Predictions of a model fitted to DFT.

tetragonal Ti5Al2MnFe16Si8 in I4/mmm
functional: ML-r²SCAN
min(E_non-FM) − EFM: 1 meV per magnetic atom

monoclinic Pd4Ca3V9B18N18Br32 in Cm
functional: ML-r²SCAN+rVV10
min(E_non-FM) − EFM: -14 meV per magnetic atom